At the ML-HSE06 + SOC level, In0.5625Al0.4375As0.875P0.125/InAs0.25P0.75 on InP(001) (remark: this method failed a lab check) shows a conduction band offset of the second layer with respect to the first layer of -0.31 eV.
According to ML-HSE06 + SOC, In$_{0.0625}$Al$_{0.0625}$Ga$_{0.875}$Sb/In$_{0.75}$Al$_{0.1875}$Ga$_{0.0625}$As (substrate: GaSb(110)) (remark: this method failed a lab check) has a conduction band offset of the second layer with respect to the first layer of -0.83 eV.
According to ML-HSE06 + SOC, InAs$_{1-x}$P$_{x}$ (x = 0.5625)/In$_{0.1875}$Al$_{0.8125}$As$_{0.4375}$Sb$_{0.5625}$ (substrate: InP(001)) (remark: this method failed a lab check) has a conduction band offset of the second layer with respect to the first layer of 0.87 eV.
According to ML-HSE06 + SOC, Al$_{x}$Ga$_{1-x}$As (x = 0.1875)/CdS (substrate: AlP$_{0.625}$Sb$_{0.375}$(001)) (remark: this method failed a lab check) has a conduction band offset of the second layer with respect to the first layer of -0.62 eV.
According to ML-HSE06 + SOC, In$_{x}$Ga$_{1-x}$P (x = 0.9375)/In$_{x}$Al$_{1-x}$P (x = 0.375) (substrate: GaAs$_{0.6}$P$_{0.4}$(110)) (remark: this method failed a lab check) has a conduction band offset of the second layer with respect to the first layer of 0.20 eV.
At the ML-HSE06 + SOC level, In$_{0.1875}$Al$_{0.8125}$As$_{0.875}$Sb$_{0.125}$/In$_{x}$Ga$_{1-x}$As (x = 0.5625) (substrate: InP(110)) (remark: this method failed a lab check) shows a conduction band offset of the second layer with respect to the first layer of -0.86 eV.
According to ML-HSE06 + SOC, Si$_{1-x}$Ge$_{x}$ (x = 0.96875)/In$_{0.25}$Al$_{0.6875}$Ga$_{0.0625}$As (substrate: In$_{0.5625}$Ga$_{0.4375}$P(110)) (remark: this method failed a lab check) has a conduction band offset of the second layer with respect to the first layer of 0.29 eV.
According to ML-HSE06 + SOC, GaAs$_{1-x}$Sb$_{x}$ (x = 0.6875)/In$_{0.125}$Ga$_{0.875}$As$_{0.8125}$Sb$_{0.1875}$ (substrate: GaAs(001)) (remark: this method failed a lab check) has a conduction band offset of the second layer with respect to the first layer of -0.30 eV.
At the ML-HSE06 + SOC level, AlAs$_{1-x}$P$_{x}$ (x = 0.125)/Al$_{x}$Ga$_{1-x}$As (x = 0.5625) (substrate: In$_{0.375}$Al$_{0.625}$As(001)) (remark: this method failed a lab check) shows a conduction band offset of the second layer with respect to the first layer of 0.24 eV.
According to ML-HSE06 + SOC, MgS/In$_{0.25}$Al$_{0.75}$As$_{0.5}$P$_{0.5}$ (substrate: Ge(110)) (remark: this method failed a lab check) has a conduction band offset of the second layer with respect to the first layer of -0.33 eV.
According to ML-HSE06 + SOC, GaAs$_{1-x}$Sb$_{x}$ (x = 0.625)/Al$_{x}$Ga$_{1-x}$Sb (x = 0.4375) (substrate: GaSb(001)) (remark: this method failed a lab check) has a conduction band offset of the second layer with respect to the first layer of 0.74 eV.
According to ML-HSE06 + SOC, In0.875Al0.125As/Si0.6875Ge0.21875Sn0.09375 on In0.375Al0.625As(001) (remark: this method failed a lab check) has a conduction band offset of the second layer with respect to the first layer of 0.10 eV.
According to ML-HSE06 + SOC, ZnS$_{1-x}$Te$_{x}$ (x = 0.6875)/Hg$_{x}$Cd$_{1-x}$S (x = 0.1875) (substrate: GaAs(110)) (remark: this method failed a lab check) has a conduction band offset of the second layer with respect to the first layer of -1.18 eV.
According to ML-HSE06 + SOC, Hg$_{x}$Zn$_{1-x}$Te (x = 0.625)/CdS$_{1-x}$Te$_{x}$ (x = 0.875) (substrate: CdTe(001)) (remark: this method failed a lab check) has a conduction band offset of the second layer with respect to the first layer of 0.47 eV.
At the ML-HSE06 + SOC level, In$_{x}$Ga$_{1-x}$Sb (x = 0.0625)/In$_{x}$Al$_{1-x}$Sb (x = 0.8125) (substrate: Hg$_{0.5}$Mg$_{0.5}$Se(110)) (remark: this method failed a lab check) shows a conduction band offset of the second layer with respect to the first layer of -0.06 eV.
At the ML-HSE06 + SOC level, In$_{0.125}$Al$_{0.875}$As$_{0.75}$P$_{0.25}$/In$_{x}$Al$_{1-x}$P (x = 0.3125) (substrate: In$_{0.375}$Ga$_{0.625}$As(001)) (remark: this method failed a lab check) shows a conduction band offset of the second layer with respect to the first layer of -0.11 eV.
According to ML-HSE06 + SOC, In$_{0.4375}$Al$_{0.5625}$As$_{0.25}$P$_{0.75}$/Ge (substrate: GaAs(001)) (remark: this method failed a lab check) has a conduction band offset of the second layer with respect to the first layer of -0.13 eV.
At the ML-HSE06 + SOC level, InP/AlAs$_{1-x}$Sb$_{x}$ (x = 0.875) (substrate: InP(001)) (remark: this method failed a lab check) shows a conduction band offset of the second layer with respect to the first layer of 0.60 eV.
At the ML-HSE06 + SOC level, In$_{x}$Ga$_{1-x}$As (x = 0.625)/Al$_{x}$Ga$_{1-x}$As (x = 0.875) (substrate: InP(110)) (remark: this method failed a lab check) shows a conduction band offset of the second layer with respect to the first layer of 0.79 eV.
According to ML-HSE06 + SOC, In$_{0.25}$Al$_{0.5625}$Ga$_{0.1875}$As$_{0.5}$Sb$_{0.5}$/Al$_{x}$Ga$_{1-x}$Sb (x = 0.625) (substrate: InAs(110)) (remark: this method failed a lab check) has a conduction band offset of the second layer with respect to the first layer of 0.43 eV.
According to ML-HSE06 + SOC, In$_{x}$Ga$_{1-x}$As (x = 0.8125)/In$_{0.125}$Al$_{0.8125}$Ga$_{0.0625}$As$_{0.4375}$Sb$_{0.5625}$ (substrate: InP(001)) (remark: this method failed a lab check) has a conduction band offset of the second layer with respect to the first layer of 1.10 eV.
According to ML-HSE06 + SOC, In$_{x}$Ga$_{1-x}$As (x = 0.375)/GaAs$_{1-x}$Sb$_{x}$ (x = 0.5625) (substrate: InP(001)) (remark: this method failed a lab check) has a conduction band offset of the second layer with respect to the first layer of 0.49 eV.
At the ML-HSE06 + SOC level, Si$_{1-x}$Ge$_{x}$ (x = 0.5)/In$_{x}$Al$_{1-x}$As (x = 0.1875) (substrate: Si(001)) (remark: this method failed a lab check) shows a conduction band offset of the second layer with respect to the first layer of 0.01 eV.
According to ML-HSE06 + SOC, In0.1875Al0.8125As0.1875Sb0.8125/In0.25Ga0.75As0.25Sb0.75 on GaSb(001) (remark: this method failed a lab check) has a conduction band offset of the second layer with respect to the first layer of -0.81 eV.
According to ML-HSE06 + SOC, In0.625Ga0.375As0.5625P0.4375/Al0.9375Ga0.0625As on GaAs(001) (remark: this method failed a lab check) has a conduction band offset of the second layer with respect to the first layer of 0.41 eV.
According to ML-HSE06 + SOC, Zn$_{0.625}$Mg$_{0.375}$Se$_{0.3125}$Te$_{0.6875}$/CdSe (substrate: GaSb(001)) (remark: this method failed a lab check) has a conduction band offset of the second layer with respect to the first layer of -1.15 eV.
According to ML-HSE06 + SOC, CdSe/In$_{0.25}$Al$_{0.75}$As$_{0.25}$Sb$_{0.75}$ (substrate: GaSb(001)) (remark: this method failed a lab check) has a conduction band offset of the second layer with respect to the first layer of 1.19 eV.
At the ML-HSE06 + SOC level, In$_{x}$Al$_{1-x}$Sb (x = 0.5)/AlSb (substrate: InSb(001)) (remark: this method failed a lab check) shows a conduction band offset of the second layer with respect to the first layer of 0.13 eV.
According to ML-HSE06 + SOC, ZnSe$_{1-x}$Te$_{x}$ (x = 0.4375)/In$_{0.5}$Al$_{0.125}$Ga$_{0.375}$P (substrate: InP(001)) (remark: this method failed a lab check) has a conduction band offset of the second layer with respect to the first layer of -0.24 eV.
According to ML-HSE06 + SOC, In$_{x}$Ga$_{1-x}$As (x = 0.4375)/Hg$_{0.375}$Zn$_{0.125}$Cd$_{0.5}$S$_{0.5}$Se$_{0.5}$ (substrate: GaAs(110)) (remark: this method failed a lab check) has a conduction band offset of the second layer with respect to the first layer of -0.54 eV.
At the ML-HSE06 + SOC level, GaAs/In$_{0.6875}$Ga$_{0.3125}$As$_{0.125}$P$_{0.875}$ (substrate: AlAs$_{0.1875}$P$_{0.8125}$(001)) (remark: this method failed a lab check) shows a conduction band offset of the second layer with respect to the first layer of -0.19 eV.
According to ML-HSE06 + SOC, Hg$_{0.1875}$Mg$_{0.8125}$S$_{0.75}$Te$_{0.25}$/In$_{0.9375}$Ga$_{0.0625}$P$_{0.625}$Sb$_{0.375}$ (substrate: InP(001)) (remark: this method failed a lab check) has a conduction band offset of the second layer with respect to the first layer of -0.28 eV.